Surrogate-model predictions (not simulated directly):

Calculations on BaCa₃Al₂FeTe₈ [#33] with ML-HSE06 yield an electronic part of the relative permittivity (εel) of 6.54.
Calculations on KAgZrF₆ [#149] with ML-r2SCAN yield an electronic part of the relative permittivity (εel) of 2.08.
With ML-r2SCAN, we obtain for CaTa₂O₆ [#225] a r2SCAN electronic dielectric constant of 5.06.
Calculations on CaZnF4 [P63/mmc] with ML-r2SCAN yield a r2SCAN electronic dielectric constant of 2.19.
Calculations on ZnSe₂ [#134] with ML-r2SCAN yield an electronic part of the relative permittivity (εel) of 8.1.
Calculations on K₂₈GaFe₇Bi₃Te₂₇ [#11] with ML-r2SCAN yield an electronic part of the relative permittivity (εel) of 5.17.
With ML-HSE06, we obtain for LaCuMnSe3 [P21/m] an electronic part of the relative permittivity (εel) of 7.90.
With ML-r2SCAN, we obtain for Cs₃FeBiWO₁₅ [#186] a r2SCAN electronic dielectric constant of 3.71.
Calculations on La₂NbBiWO₁₁ [#2] with ML-r2SCAN yield an electronic part of the relative permittivity (εel) of 4.69.
Calculations on Sr2SnO4 [P4122] with ML-HSE06 yield an electronic part of the relative permittivity (εel) of 3.29.
With ML-HSE06, we obtain for Ca₂MgO₃ [#194] an electronic part of the relative permittivity (εel) of 3.29.
With ML-r2SCAN and r2SCAN+rVV10, we obtain for La₂SnO₅ [#194] an electronic part of the relative permittivity (εel) of 3.98.
Calculations on ABW-type LiZnPO₄·H₂O with ML-r2SCAN yield an electronic part of the relative permittivity (εel) of 2.40.
With ML-r2SCAN, we obtain for TlGaMo₂O₈ [#1] an electronic part of the relative permittivity (εel) of 3.52.
With ML-HSE06, on the structure from r2SCAN, we obtain for Ba₂Si₃RuO₁₁ [#141] a high-frequency dielectric constant (HSE06) of 3.23.
With ML-r2SCANh, we obtain for KLu(SO₄)₂ [#148] an electronic part of the relative permittivity (εel) of 2.42.
Calculations on Ni2ZnSiSeS3 [P-1] with ML-HSE06 yield an electronic part of the relative permittivity (εel) of 7.69.
With ML-HSE06, we obtain for GaInO₃ [#35] an electronic part of the relative permittivity (εel) of 3.81.
Calculations on CsYMgS3 [P-1] with ML-r2SCAN yield a r2SCAN electronic dielectric constant of 4.07.
Calculations on LaScGaN₃ [#9] with ML-r2SCANh yield an electronic part of the relative permittivity (εel) of 6.27.
Calculations on Pu₄ZrSeO₈ [#43] with ML-r2SCAN yield an electronic part of the relative permittivity (εel) of 6.62.
Calculations on MgZrCuAgS4 [P1] with ML-r2SCAN yield a r2SCAN electronic dielectric constant of 7.84.
With ML-HSE06, on the structure from r2SCAN+U, we obtain for Li₄Cu₃Mn(TaO₄)₄ [#6] an electronic part of the relative permittivity (εel) of 4.43.
Calculations on GdN [#194] with ML-r2SCAN yield an electronic part of the relative permittivity (εel) of 7.95.
With ML-r2SCAN, we obtain for BaSr₂SnO₅ [#71] an electronic part of the relative permittivity (εel) of 3.73.
With ML-HSE06, on the structure from r2SCAN+rVV10, we obtain for GaCo₂CuGe₂S₈ [#2] a high-frequency dielectric constant (HSE06) of 6.96.
Calculations on KSc₂CuS₄ [#63] with ML-HSE06 yield an electronic part of the relative permittivity (εel) of 6.15.
With ML-HSE06, we obtain for AlOBr [#25] an electronic part of the relative permittivity (εel) of 3.09.
Calculations on Rb₃Fe₂F₉ [#194] with ML-r2SCAN+U and HSE06 yield an electronic part of the relative permittivity (εel) of 2.16.
With ML-r2SCAN, we obtain for SnAuI₃ [#147] an electronic part of the relative permittivity (εel) of 6.25.
With ML-HSE06, we obtain for Ca3Zn2O5 [C2221] an electronic part of the relative permittivity (εel) of 3.63.
Calculations on Al2TeO6 [P-31m] with ML-r2SCAN yield a r2SCAN electronic dielectric constant of 3.72.